Estimated by a model fitted to DFT

Compound & Theory & Remark & Ideal work of separation (W$_{sep}$) [J m⁻²] \\
\hline
CoPt(101) on ThTe(111) & surrogate r2SCAN+rVV10 & - & 3.5 \\
BaNbO$_3$(100) on BaO(100) & surrogate r2SCAN+rVV10 & this method failed a lab check: work of separation & 2.8 \\
Fm-3m Co2MnGa(110) on Fd-3m Mg2GeO4(110) & surrogate r2SCAN+rVV10 & this method failed a lab check: work of separation & 2.1 \\
V$_3$B$_2$(201) on LaCu$_2$(10-11) & surrogate r2SCAN+rVV10 & - & 3.2 \\
CaSe(100) on NaCl(100) & surrogate r2SCAN+rVV10 & - & 0.2 \\
YGe$_3$(001) on NiSi$_2$(110) & surrogate r2SCAN+rVV10 & - & 1.6 \\
P-3m1 TiSe2(0001) on Pm-3m Ti3InN(111) & surrogate r2SCAN+rVV10 & - & 1.9 \\
δ-NbN(100) on KAlF$_4$(001) & surrogate r2SCAN+rVV10 & this method failed a lab check: work of separation & 0.2 \\